Every entry in this file is a machine-learned estimate of what the listed functional would return, not a calculated or measured result. Some random noise has been added.

We consider Y(0001)/HfC(001) (rock salt structure) with an amount of H equivalent to 1.22 ML between film and substrate (remark: this method has passed no lab check, and failed one on pairs that react), for which the ML-estimated r²SCAN+rVV10 separation energy per unit area (after relaxation, impurity kept on the side that minimizes the energy) is 2.82 J m-2.
Next is the Ptᵢ–O_Si complex in zinc-blende Si₀.₅Ge₀.₅ (long-range-ordered alloy), where ML-estimated HSE06 puts the association energy (positive means attraction) for neutral pair from neutral constituents at about 1.55 eV.
For Ge occupying one W site paired with F substituting for S at nearest-neighbour distance in 1L WS2, the defect binding energy (pair and separate parts all uncharged, positive means bound) expected from ML-estimated HSE06 is 2.7 eV.
Q: What is the ML-estimated HSE06 E$_{bind}$ (neutral pair from neutral constituents, > 0 is attractive) for Fe$_{\mathrm{Si}}$–Cu$_{\mathrm{i}}$ in zinc blende Si$_{0.5}$Ge$_{0.5}$ (#216, modeled as an ordered alloy)? A: 1.53 eV.
At the ML-estimated HSE06 level, the pairing energy for neutral pair from neutral constituents (> 0 is attractive) for N-site P adjacent to Al-site Sc in aluminum nitride is about 0.7 eV.
Within ML-estimated HSE06, the binding energy Eb for neutral pair from neutral constituents (isolated defects minus complex) for chromium at an interstitial site complexed with iron at an interstitial site in α-germanium comes to 2.1 eV.
